{"compound": "Li5FeSi2O8", "space_group": "C2", "method": "ML-r²SCAN+U and HSE06", "total (electronic + ionic) dielectric constant": 7.0}
{"compound": "KTaO3/Ba0.5Sr0.5Zr0.75Sn0.25O3 interface grown on GdScO3(001)", "method": "an ML model of a dielectric-dependent hybrid+SOC", "remark": "this method failed a lab check", "VBM of KTaO3 relative to Ba0.5Sr0.5Zr0.75Sn0.25O3 [eV]": 0.25}